Ag1 Ga1 P2 Se6 (P-31c, no. 163), Ti_Se center by ML-HSE (remark: further charges may be stable) → transition level above valence band (+1/0) 0.82 eV
β-Al0.25Ga1.75O3/β-Al1.25In0.25Ga0.5O3 on β-Al1.25Ga0.75O3(010) by an ML model of a dielectric-dependent hybrid + SOC (remark: this method failed a lab check) → hole barrier from the first layer into the second 0.17 eV
Ba7 Mo4 O19 (C2/m, no. 12) by ML-r²SCANh → electronic permittivity 4.23
K(110) on Ti-ended PbTiO3(100) (tetragonal perovskite structure) by ML-r²SCAN+rVV10 (remark: this method failed a lab check) → work of separation 0.96 J/m²
Au1 Na2 Sb1 (Cmcm, no. 63) by ML-r²SCAN and r²SCAN+rVV10 → static dielectric constant 21.4
C15H10MnSe3O5 (P-1, no. 2) by ML-r²SCAN+rVV10 → predicted band gap 1.39 eV
Mg2TaMoO6 (P21/m), Ta and Mg on each other's sites, charge: 0 by ML-r²SCAN+U → energy to exchange two nearby atoms 1.01 eV
Al4 S3 Te5 Zn1 (C2/m, no. 12) by ML-r²SCAN → electronic permittivity by r2SCAN 6.35
P4/mmm FeNi(100) contact to P42/mnm TiO2(100) by ML-r²SCAN+rVV10 with HSE06 band edges (remark: this method failed a lab check) → electron barrier 0.51 eV
bilayer Sr2CoO2I2 by ML-r²SCAN+rVV10 (remark: this method failed a lab check) → work of separation 0.281 J/m²
Co1 O1 S1 Sr1 (P1, no. 1) by ML-r²SCAN and HSE06 → electronic permittivity 4.55
YSc2Al2InPd3 (P4mm) by ML-r²SCAN → predicted band gap 0.00 eV
O6 Ru2 W1 (Ibam, no. 72) by ML-r²SCAN+U → bulk modulus 232 GPa
(123)-oriented Ba1 Ge9 O40 W10 surface (I-4, no. 82) by ML-r²SCAN → surface energy 0.49 J/m²
TiSe2–1L MoTe2 interface by ML-r²SCAN+rVV10 with HSE06 band edges (remark: this method failed a lab check) → electron barrier 1.38 eV
Mg2 Na3 S6 Zr1 (C2/m, no. 12) by ML-r²SCAN → predicted band gap 0.00 eV
Ba3LiAu2O3 (P1) by ML-r²SCAN (remark: without LO-TO splitting) → highest zone-center phonon 519 cm⁻¹
(11-20)-oriented Bi3 O20 Pb1 Ti6 surface (P-62m, no. 189) by ML-r²SCAN+rVV10 → surface energy 0.99 J/m²
Fe1 K1 O10 Rb1 Si4 (P-1, no. 2) by ML-r²SCAN+U and HSE06 → static dielectric constant 6.16
Ti2AlC on β-Ga2O3(001) by ML-r²SCAN → interface energy -3.03 J/m²
Al2 Ba1 O8 Pd2 (C2/c, no. 15), V_O center, in the growth regime where the defect forms most readily by ML-r²SCAN with HSE06 band edges (remark: further charges may be stable) → formation energy with Fermi level in mid gap 1.86 eV
a-Hf–Y–O–N (32.2 at.% Hf, 4 at.% Y, 51.1 at.% O and 12.8 at.% N) by ML-r²SCAN (remark: a learned potential made the glass) → static dielectric constant 21.6
a-Si–Y–P–O (20.1 at.% Si, 11.5 at.% Y, 3.1 at.% P and 65.3 at.% O) by ML-r²SCAN+rVV10 (remark: a learned potential made the glass) → formation energy -3.22 eV/atom
CaMg3Sn2 (C2/m), (30-1) surface by an ML model of the study of adsorption in HSE06+D4 (starting from r²SCAN's structures) → adsorption energy of OH by HSE06+D4 -1.85 eV